These calculated values have been blurred a little, so none is exact.

Next is C on O's site next to Ga on Si's site in alpha-quartz SiO2 (P3221) (remark: C_O–Ga_Si(-3) may not be converged; C_O–Ga_Si can rearrange into a lower defect), where approximate PBE0 puts the transition level above valence band (-2/-3) at about 6.71 eV.
For the electron barrier from the lower sheet into the upper for SnS2 on WSe2, the approximate r2SCAN+rVV10 with HSE06 band edges value is about -1.25 eV.
The entry for vacancy-mediated Au diffusion on the Ag sublattice in fcc elemental silver records the approximate DFT (r2SCAN) migration barrier (in all three dimensions) as 0.68 eV.
Approximate hybrid DFT (HSE06) predicts the metastable transition level below conduction band (+5/+4) for a C-on-O substitution neighboring a Be-on-Ga substitution in β-gallium(III) oxide (C2/m) (remark: Be_Ga–C_O(+5) has rearranged away from the named sites; Be_Ga–C_O(+5) may not be converged) to be 1.4 eV.
Evaluating the migration barrier (in all three dimensions) for vacancy-mediated Sc diffusion on the Ti sublattice in rutile titania (charge state -5) (remark: The guest and the vacancy have formal charges of one sign, so they may repel, and be kept together only by the definition) with approximate DFT (r2SCAN) gives 1.97 eV.
Q: What is the approximate DFT (r2SCAN) binding energy (positive if they attract) (Ge_Y(+1) + v_Y(+1) → Ge_Y–v_Y(+2)) for Ge on Y's site next to a vacancy of Y in cubic Y2O3 (Ia-3) (remark: Ge_Y–v_Y(+2) can rearrange into a lower defect; the host may rearrange around Ge_Y–v_Y(+2); a lower state of Ge_Y–v_Y(+2) may be missing; the host may rearrange around v_Y(+1))? A: 0.07 eV.
We consider Mg diffusing interstitially in hexagonal lanthana (charge state +2) (remark: The lowest form's or the saddle's largest moves, in the smaller cell and then in HSE06, add up to over 0.8 Å, so HSE06's value is less sure), for which the approximate DFT (r2SCAN) upper bound on the migration barrier (in all three dimensions) is about 2.29 eV.
Approximate hybrid DFT (HSE06) migration barrier (along [0 0 1]) for He migration by the interstitial mechanism in SiO2 (P3221, α-quartz, charge 0): 0.4 eV.
Modelling a Mg-on-Si substitution neighboring a B-on-Si substitution in β-silicon nitride with approximate hybrid DFT (HSE06), one finds that the metastable transition level above valence band (-1/-2) is about 1.16 eV.
This section concerns Ti migration by the vacancy mechanism in GaAs (F-43m, zinc-blende, on Ga's site, paired with a vacancy of Ga, charge -2), whose top of the highest hop in which the guest moves in approximate DFT (r2SCAN) is 0.2 eV.
Result for a missing O atom neighboring a Hf-on-In substitution in IGZO (P2/m, long-range-ordered alloy), approximate hybrid DFT (HSE06) level, binding energy (positive if they attract) (Hf_In(+1) + v_O(0) → Hf_In–v_O(+1)): 0.21 eV.
Q: What is the approximate hybrid DFT (HSE06) transition level above valence band (-2/-4) for a missing Sn atom neighboring a missing Sn atom in tetragonal stannous oxide (remark: the host may rearrange around v_Sn–v_Sn(-2); v_Sn–v_Sn(-4) may not be converged)? A: about 0.11 eV.
Next is nitrogen occupying the silicon site at the interface of GaP grown on (001)-oriented silicon (1.69×10¹⁴/cm²) (remark: another sort of site lies lower), where approximate DFT (r2SCAN) puts the shift of the band offsets (GaP less Si) at -0.05 eV.
